aluminum(111)/zirconia(101) (tetragonal zirconia structure) interface
functional: ML-r2SCAN+rVV10 with HSE06 band edges
electron barrier height: 1.2 eV

Pt(111) on Y2Si2O7(111) (thortveitite structure)
functional: ML-r2SCAN+rVV10 with HSE06 band edges
electron barrier height: 3.4 eV